Machine-learning estimates, not calculations

| Formula | Functional | Remark | Ideal work of separation [J m⁻²] |
|---|---|---|---|
| TiN (001) in contact with CuAl2-type Ta2Si (101) | surrogate r2SCAN+rVV10 | this method has passed no lab check, and failed one on pairs that react | 3.01 |
| orthorhombic Nb2B3 (111)/SnSe (100) [Pnma] stack | surrogate r2SCAN+rVV10 | this method failed a lab check: work of separation | 1.31 |
| rhombohedral NaInS2 (10-14)/monoclinic Cu2GeS3 (010) stack | surrogate r2SCAN+rVV10 | - | 0.55 |
| rhombohedral Ti5Al2C3 (0001)/hexagonal Ti2AlC (0001) stack | surrogate r2SCAN+rVV10 | - | 4.64 |